ML-r2SCAN+rVV10 gives C8H8F2O6 (space group P2_1/c, No. 14) a hole effective mass of 8.3 m0.
ML-r2SCAN+rVV10 predicts that C7H5BrClNO2 (space group P2_1, No. 4) has a hole effective mass of 6.7 m0.
ML-r2SCAN meta-GGA predicts that Ac(BH4)3 (space group Fm-3c, No. 226) has a hole effective mass of 1.67 m0.
ML-r2SCAN+rVV10 gives Cs2CaSnCl6 (space group P4, No. 75) a hole effective mass of 0.91 m0.